## orthorhombic YHoSe3(0 1 1) surface (space group Cmcm)
ML-r²SCAN results
remark: 4f levels left out
ionization potential: 6.02 eV

## tetragonal Y2In4O8Te(0 0 1) surface (space group I4/mmm)
ML-r2SCAN+rVV10 results
ionization potential: 5.98 eV